Estimated by a model fitted to DFT

Bi2O2Te (101) on YOF (01-12) by estimated r²SCAN+rVV10 => work of separation 0.5 J/m²
MgBr2 (0001) on HfSiO4 (101) by estimated r²SCAN+rVV10 => work of separation 0.4 J/m²
P63/mmc NbSe2(0001) on Pm-3m LiTl(110) by estimated r²SCAN+rVV10 => work of separation 1.2 J/m²
TiAlN2 (001) [rock salt (100)] on CdSnP2 (110) by estimated r²SCAN+rVV10 (remark: this method failed a lab check: work of separation) => work of separation 1.7 J/m²
Cu (111) on NaErS2 (10-14) by estimated r²SCAN+rVV10 (remark: this method failed a lab check: work of separation) => work of separation 1.1 J/m²
Al (111) on NaCl (100) by estimated r²SCAN+rVV10 (remark: this method failed a lab check: work of separation) => work of separation 0.3 J/m²
Ni (100) on BaS (100) by estimated r²SCAN+rVV10 (remark: this method failed a lab check: work of separation) => work of separation 1.2 J/m²
HfO2 (010) [Pbca] on ZrS3 (001) by estimated r²SCAN+rVV10 => work of separation 0.3 J/m²
TaRu (111) on AuZn (110) by estimated r²SCAN+rVV10 => work of separation 3.6 J/m²
Fd-3m ZrW2(110) on I41/amd TiO2(101) by estimated r²SCAN+rVV10 (remark: this method failed a lab check: work of separation) => work of separation 2.3 J/m²
PtTe (0001) on Y3Ge4 (001) by estimated r²SCAN+rVV10 => work of separation 1.2 J/m²
ThN (111) on FePd (101) by estimated r²SCAN+rVV10 => work of separation 3.5 J/m²